Approximate values from a learned model (not first-principles results).

Compound; Space group; Case; Functional; Monoisotopic lattice thermal conductivity [W m-1 K-1]
Li4VNb3O12; R3, no. 146; at a temperature of 300 K; ML-r2SCAN; 3.3